A machine-learned model estimated all of the following values to approximate the stated functional; they are not calculations or measurements. Some random noise has been added.

Modelling one Al atom in place of a host Si atom located at the SiGe(001)/LuSi (CrB type) boundary (remark: an idealized interface) with ML-estimated r2SCAN, one finds that the dopant segregation energy (best interface site relative to the semiconductor interior, negative if the interface is preferred) is -1.05 eV.
For reference, the ML-estimated r2SCAN minimum segregation energy (interface minus semiconductor interior, at the most favourable site) for ZrSi2 on Si(110) with Sb substituting for Si at the interface (remark: an idealized interface) is about -1.5 eV.
In ML-estimated r2SCAN, the interfacial dopant segregation energy associated with the Zr2Cu (relaxed from COD 1524981)/Si(111) heterointerface hosting B occupying one Si site (remark: an idealized interface) is about -1.28 eV.
When an interstitial Ti atom at the buried interface of Ta2Ni (relaxed from COD 1524530)-covered Ge(001) (remark: an idealized interface) is treated with ML-estimated r2SCAN, the interface segregation energy (lowest-energy interface site minus semiconductor bulk site) is about -2.5 eV.
Using ML-estimated r2SCAN, we find that the best-site segregation energy (interface minus semiconductor interior) for an interstitial W atom sitting between the Ni2Ge (Co2Si type) film and the Si(110) surface (remark: an idealized interface) is about -2.3 eV.
